Approximate values from a learned model for real and hypothetical materials (not first-principles results).

With an ML model of the study of adsorption in HSE06 (starting from r2SCAN's structures), we obtain for the C2 N4 Ti9(10$\bar{1}$2) surface in No. 165 an adsorption energy of H by HSE06 of -1.25 eV.